Surrogate-model predictions

crystal	symmetry	system	functional	result
wurtzite AlN	-	complex of a Ta substitutional on Al and an Y substitutional on Al	ML-estimated HSE06	pair binding energy (positive if bound) for Ta(Al)⁰ + Y(Al)⁰ ⇌ (Ta(Al)-Y(Al))⁰ 0.39 eV
Si-I	-	complex of an interstitial Co atom and an interstitial Mn atom	surrogate HSE06	pair binding energy (positive if bound) for Fermi level at the valence band maximum -0.34 eV
zinc-blende SiC	-	complex of a S substitutional on C and a Sn substitutional on Si	ML-HSE06	pair binding energy (positive if bound) for Fermi level at the conduction band minimum -0.14 eV
monoclinic ZrO₂	P2₁/c	complex of a Ba substitutional on Zr and a La substitutional on Zr	surrogate HSE06	pair binding energy (positive if bound) for Ba(Zr)⁺¹ + La(Zr)⁰ ⇌ (Ba(Zr)-La(Zr))⁺¹ 0.44 eV
θ-Al2O3	C2/m	Ag on Al's site next to Li on Al's site	ML-HSE06	pair binding energy (positive if bound) for Ag(Al)⁰ + Li(Al)⁺¹ ⇌ (Ag(Al)-Li(Al))⁺¹ 0.88 eV
HfO2	Pca21	Ba on Hf's site next to interstitial O	ML-predicted HSE06	pair binding energy (positive if bound) for Ba(Hf)⁻² + Oᵢ⁻² ⇌ (Ba(Hf)-Oᵢ)⁻⁴ 0.34 eV
alpha-quartz SiO₂	-	complex of an interstitial F atom and an interstitial K atom	ML-HSE06	pair binding energy (positive if bound) for Fᵢ⁻¹ + Kᵢ⁺¹ ⇌ (Fᵢ-Kᵢ)⁰ 1.52 eV
wurtzite GaN	P6₃mc	complex of a Hf substitutional on Ga and an interstitial Co atom	surrogate HSE06	pair binding energy (positive if bound) for neutral defects -0.15 eV